monoclinic Ga2SrGeSiO8 (C2/c); ML-r2SCAN; valence-band hole effective mass 7.5 mₑ
Li3SrWN3 (R-3); ML-r2SCAN; valence-band hole effective mass 2.28 mₑ
monoclinic C7H12PdP5Cl3 (C2/c); ML-r2SCAN+rVV10; valence-band hole effective mass 5.5 mₑ
triclinic MgGa3Sb3Au2O13 (P-1); ML-HSE06 with spin-orbit coupling where it matters, averaged at 300 K, over all directions; ⟨mh*⟩ (HSE06) 1.83 mₑ
tetragonal SnPa2O6 (tin protactinium oxide) (P4212); ML-r2SCAN; valence-band hole effective mass 2.39 mₑ
Cu3PdCl8 (C2/m); ML-r2SCAN+U; valence-band hole effective mass 4.8 mₑ
hexagonal ZrBaC3O9 (P-6c2); ML-r2SCAN; valence-band hole effective mass 4.0 mₑ
monoclinic BaAs2S (Cc); ML-r2SCAN+rVV10; valence-band hole effective mass 1.24 mₑ
hexagonal Sr6Hf15Mg4O40 (strontium hafnium magnesium oxide) (P-6); ML-r2SCAN+rVV10; valence-band hole effective mass 8.0 mₑ
tetragonal Li2BeBr4 (lithium beryllium bromide) (I-42m); ML-r2SCAN+rVV10; valence-band hole effective mass 2.78 mₑ
monoclinic Ga3InN4 (gallium indium nitride) (Cm); an ML model of a calculation of effective masses (r2SCAN on HSE06's structure, without spin-orbit coupling); average hole effective mass 1.22 mₑ
Li3ScF6 (P21/c); ML-r2SCAN; valence-band hole effective mass 11.4 mₑ
monoclinic Ni9V5RaH2O22 (Cc); ML-r2SCAN+U; valence-band hole effective mass 15.6 mₑ
orthorhombic Ca2PtO4 (calcium platinum oxide) (Imma); ML-r2SCAN; valence-band hole effective mass 1.64 mₑ
hexagonal Hf3Si21N32 (P-6); ML-r2SCAN; valence-band hole effective mass 2.89 mₑ
InGaSnF6 (P3m1); ML-r2SCAN+rVV10; valence-band hole effective mass 4.0 mₑ
monoclinic HOsClO4 (C2/c); ML-r2SCAN+rVV10; valence-band hole effective mass 2.01 mₑ
Ba5NaMo6O18 (P212121); ML-r2SCAN+U; valence-band hole effective mass 2.54 mₑ
monoclinic C10H6P8 (P21/c); ML-r2SCAN+rVV10; valence-band hole effective mass 2.88 mₑ
orthorhombic Sr5P2Se2 (Fmmm); ML-r2SCAN+rVV10; valence-band hole effective mass 1.21 mₑ
Pb9S8 (P1); ML-r2SCAN+rVV10; valence-band hole effective mass 0.47 mₑ
Ni2HgGeSeS3 (Cm); ML-r2SCAN; valence-band hole effective mass 1.46 mₑ
trigonal K2TeO3 (P-3m1); ML-r2SCAN; valence-band hole effective mass 4.1 mₑ
hexagonal B26H40P2 (P63mc); ML-r2SCAN+rVV10; valence-band hole effective mass 9.2 mₑ